ML-r²SCAN gives MgPt2In4 (R-3m) a magnetization M of 0.000 μB/atom.
ML-r2SCAN+rVV10 gives triclinic Ga₄MgTe₂Se₃S₂ (P1, triclinic) a magnetization M of 0.000 μB/atom.
ML-r²SCAN gives triclinic Co₂K₅O₄ (P1, triclinic) a magnetization M of 0.001 μB/atom.
ML-r²SCAN gives trigonal CaSr₂O₃ (P3̄m1, trigonal) a magnetization M of 0.000 μB/atom.